Estimates, from a fitted model

# ML-estimated compression modulus [gigapascals]; ML-estimated formation enthalpy [eV/atom]; ML-estimated volume per atom V₀ [Å³]
SeMo | 52, -0.51, 19.81
manganese tellurite | 58, -1.54, 14.67
Ga₂Sm₂CaO₇ | 150, -3.13, 12.52
La3Hf2N6 | 150, -1.76, 15.90
Zr₂S | 130, -1.27, 19.01
Rh0.37Os0.63 | 340, 0.01, 13.81
InO3Sr | 130, -2.34, 13.89
Ca₂H₂GeAl₂O₈ | 90, -2.74, 11.33
Eu₀.₉Gd₀.₁Pd₃B₀.₄₈ | 130, -0.69, 16.43
WNi₂ | 250, -0.06, 12.31
Si₂CSe | 48, -0.30, 17.13
Rh2Se3 | 120, -0.46, 17.83
MnAs₄O₇ | 39, -1.49, 14.89
potassium phosphate tribasic | 39, -2.52, 16.42
Ru₃P₂O₁₀ | 130, -1.66, 11.03
Cs2SiOs | 16, -0.10, 38.1
Si₆As | 80, -0.06, 20.1
Al0.2Ga0.8 (Cmcm) | 62, -0.04, 18.26
PdMnHf (P4/nmm) | 140, -0.52, 16.83
Na₀.₀₂Rb₀.₉₈ | 2.5, 0.00, 88.9
Ta₀.₈Mo₀.₂ (Im-3m) | 200, -0.09, 17.56
CdZn₂C₂ | 100, 0.38, 13.12
Ti3Si0.15Sn0.85C2 | 170, -0.86, 13.07
Au₃V₂₄Ti | 180, -0.08, 14.19
platinum(II) bromide | 19, -0.32, 27.1
Si₀.₉₆Ge₀.₀₄ | 90, -0.05, 20.2
Ag(TiO3)2 | 130, -2.23, 11.27
Hf₂Sm₂O₇ | 180, -3.84, 13.51
Nb₀.₂₉O₀.₇₁B₂ | 210, -1.05, 8.40